Estimates for ideal, clean interfaces

Calculations on TiSb₂(110) grown on Na(110) with ML-r²SCAN+rVV10 yield an interfacial work of separation of 1.2 J m⁻².
Calculations on orthorhombic SrZrO₃(010) grown on Cu₂ZnSnSe₄(100) with ML-r²SCAN+rVV10 yield an interfacial work of separation of 0.51 J m⁻².
With ML-r²SCAN+rVV10, we obtain for Pnma ZrGe(010) on P6/mmm NbAu2(10-11) an interfacial work of separation of 3.02 J m⁻².
Calculations on ZrNi₃(0001) grown on FeGa₃(111) with ML-r²SCAN+rVV10 (remark: this method failed a lab check: work of separation) yield an interfacial work of separation of 3.21 J m⁻².
Calculations on P63/mmc V2AlC(0001) on P63/mmc Ho(10-10) with ML-r²SCAN+rVV10 yield an interfacial work of separation of 3.55 J m⁻².
With ML-r²SCAN+rVV10, we obtain for CoAl(110) grown on hexagonal Co(101̄0) an interfacial work of separation of 4.13 J m⁻².
With ML-r²SCAN+rVV10, we obtain for a film of Al(001) on Ni₂Si(101) (Co2Si type) (remark: this method has passed no lab check, and failed one on pairs that react) an interfacial work of separation of 3.19 J m⁻².
With ML-r²SCAN+rVV10, we obtain for ScPd₃(111) grown on Pt(100) an interfacial work of separation of 4.08 J m⁻².
With ML-r²SCAN+rVV10, we obtain for a film of Be(0001) on Ti-terminated Ti₅Si₃(0001) (Mn5Si3 type) (remark: this method has passed no lab check, and failed one on pairs that react) an interfacial work of separation of 3.1 J m⁻².
With ML-r²SCAN+rVV10, we obtain for BiOF(001) grown on ε-GaSe(0001) an interfacial work of separation of 0.25 J m⁻².
With ML-r²SCAN+rVV10, we obtain for K(110) grown on Nb₃Ge(110) an interfacial work of separation of 1.17 J m⁻².
Calculations on hexagonal C(0001) grown on Ge₂Sb₂Te₅(0001) with ML-r²SCAN+rVV10 (remark: this method failed a lab check: work of separation) yield an interfacial work of separation of 0.31 J m⁻².
Calculations on NdZn(100) grown on LaZn(110) with ML-r²SCAN+rVV10 yield an interfacial work of separation of 2.09 J m⁻².
With ML-r²SCAN+rVV10, we obtain for LiGa(110) grown on LaMg₃(110) an interfacial work of separation of 1.59 J m⁻².
Calculations on YAg(110) grown on YRh₂(100) with ML-r²SCAN+rVV10 yield an interfacial work of separation of 3.2 J m⁻².
Calculations on YNi₂(100) grown on monoclinic HfZrO₄(001) [ferroelectric hafnia (100)] with ML-r²SCAN+rVV10 (remark: this method failed a lab check: work of separation) yield an interfacial work of separation of 2.47 J m⁻².
With ML-r²SCAN+rVV10, we obtain for Li(100) grown on HfGe₂(010) an interfacial work of separation of 2.25 J m⁻².
Calculations on PtCoO₂(011̄2) grown on ε-GaSe(0001) with ML-r²SCAN+rVV10 (remark: this method failed a lab check: work of separation) yield an interfacial work of separation of 0.39 J m⁻².
With ML-r²SCAN+rVV10, we obtain for NdTe(100) grown on NiB(010) an interfacial work of separation of 1.78 J m⁻².
With ML-r²SCAN+rVV10, we obtain for NiO(100) grown on RuP₂(101) an interfacial work of separation of 1.3 J m⁻².
Calculations on HoTl(100) grown on Y₂C(101̄4) with ML-r²SCAN+rVV10 yield an interfacial work of separation of 2.26 J m⁻².
With ML-r²SCAN+rVV10, we obtain for ZnSiAs₂(110) grown on FeSi(110) an interfacial work of separation of 2 J m⁻².
Calculations on a film of CuPd(110) on MgO(001) (rock salt type) with ML-r²SCAN+rVV10 (remark: this method failed a lab check: a work of adhesion's change between two substrates) yield an interfacial work of separation of 0.98 J m⁻².
With ML-r²SCAN+rVV10, we obtain for Ni₃B(010) grown on TiC(100) an interfacial work of separation of 3.62 J m⁻².
Calculations on AgInSe₂(110) grown on Li₃NbO₄(110) with ML-r²SCAN+rVV10 yield an interfacial work of separation of 0.6 J m⁻².
Calculations on hexagonal NbN(101̄1) grown on BaZnOS(001) with ML-r²SCAN+rVV10 (remark: this method failed a lab check: work of separation) yield an interfacial work of separation of 1.32 J m⁻².
Calculations on Pd(100) grown on Ti₂O(101̄0) with ML-r²SCAN+rVV10 yield an interfacial work of separation of 5.46 J m⁻².
Calculations on hexagonal La(0001) grown on Ru(0001) with ML-r²SCAN+rVV10 yield an interfacial work of separation of 3.67 J m⁻².
With ML-r²SCAN+rVV10, we obtain for Dy₂O₂Te(101) grown on ZrSe₂(0001) an interfacial work of separation of 0.54 J m⁻².
With ML-r²SCAN+rVV10, we obtain for BAs(111)B grown on GaGeTe(0001) an interfacial work of separation of 0.41 J m⁻².
With ML-r²SCAN+rVV10, we obtain for Sn(101) grown on MgTe(101̄0) (remark: this method failed a lab check: work of separation) an interfacial work of separation of 0.47 J m⁻².
With ML-r²SCAN+rVV10, we obtain for RbN₃(001) grown on PtAs₂(100) an interfacial work of separation of 0.59 J m⁻².